Properties predicted by machine learning for real and hypothetical materials (not simulated directly)

When tetragonal MgAs4(100)/orthorhombic Ca2Sn(100) is calculated with ML-r²SCAN+rVV10 with HSE06 band edges, the valence band offset ΔEv (positive if lower in the substrate) is -1.01 eV.

We ran ML-r²SCAN+rVV10 on amorphous Ta52Bi22La15Ge11 oxide (remark: a learned potential made the glass) and found that its mass density is 7.47 g cm⁻³.

When Li8OS3 [P2/m, monoclinic] is calculated with ML-DFT (r2SCAN), the ε_inf is 3.60.

We ran ML-hybrid DFT (HSE06) on UPuCl6 [R-3] and found that its predicted band gap is 1.85 eV.

When Co2Ni2O9U [P212121, orthorhombic] is calculated with ML-hybrid DFT (HSE06), the ε_inf is 7.86.

We ran ML-DFT (r2SCAN) on the GeSi5W4(010) surface [Imm2, orthorhombic] and found that its specific surface energy is 2.28 J m-2.

We ran ML-r²SCAN+rVV10 on Cl4I3Rb3Sn2 [Immm, orthorhombic] and found that its electron effective mass is 0.260 m0.

We ran ML-DFT (r2SCAN) on Ti3Ni2Si2 [R-3m] and found that its plasma frequency is 2.24 eV.